Estimates, from a fitted model

ML-estimated band gap E_g [electron volts]:
BaAg2SiO4: 2.67
Mg3Sc2Ag14Ge6S25: 2.20
RuS1.9305Se0.0195: 1.37
Br3Eu3O13Pb10: 2.30
RbZrS3Ag: 1.82
V2Te2Pb2O11: 2.92
RbSnIBr2: 1.85
KY(WO3)2: 0.87